- yttrium titanium tantalate (YTiTaO6) (space group Pn-3): ML-r2SCAN electron effective mass 2.53 m₀
- amorphous Hf76Ni24 oxide: ML-r²SCAN with HSE06's shift (remark: a learned potential made the glass; this method failed a lab check) predicted band gap energy by the Tauc method 4.80 eV
- Mg3Ge9C2N14 (space group P21/c), (010) surface, from the bulk band edges: ML-r2SCAN ionisation energy 5.48 eV
- SbI3(0001) with a Ti2AlC(0001) overlayer: ML-r²SCAN+rVV10 (remark: this method failed a lab check) work of interfacial separation 2.31 J/m²